Estimated by a model fitted to DFT

* monoclinic hafnium(IV) oxide, N_O–v_Hf pair: ML-predicted HSE binding energy for Fermi level at the host's own trapped hole's level (positive = bound) 3.74 eV